# Output of a DFT surrogate

Mo(100)/single-layer α-In2Se3 (tetrahedral In down) junction by ML-r2SCAN+rVV10 with HSE06 band edges (remark: this method failed a lab check) → n-SBH 0.43 eV
Bi(0001)/single-layer MoSi2N4 junction by ML-r2SCAN+rVV10 with HSE06 band edges (remark: this method failed a lab check) → n-SBH 0.30 eV
Ag(100)/single-layer GaS junction by ML-r2SCAN+rVV10 with HSE06 band edges (remark: this method failed a lab check) → n-SBH 0.45 eV
Y(10-10)/single-layer WS2 junction by ML-r2SCAN+rVV10 with HSE06 band edges (remark: this method failed a lab check) → n-SBH 0.64 eV